Estimated by a model fitted to DFT

surrogate HSE06 gives Sr on Hf's site next to interstitial Ni in monoclinic HfO2 (P21/c) a pair binding energy (energy cost of separating the pair) for Fermi energy at the conduction band edge of -0.08 eV.
estimated HSE06 gives Cl on O's site next to Mg on In's site in bixbyite In2O3 (Ia-3) a pair binding energy (energy cost of separating the pair) for Cl_O^+1 + Mg_In^0 → (Cl_O-Mg_In)^+1 of 0.42 eV.
ML-predicted HSE06 predicts that the Pt_Si–Cu_Si complex in 4H-carborundum (P6_3mc, hexagonal) has a pair binding energy (energy cost of separating the pair) for Cu_Si^0 + Pt_Si^0 → (Cu_Si-Pt_Si)^0 of 0.7 eV.
ML-predicted r2SCAN gives interstitial copper (Cu_i) diffusion in bixbyite scandium sesquioxide (1+ charge state) a migration barrier of 0.83 eV.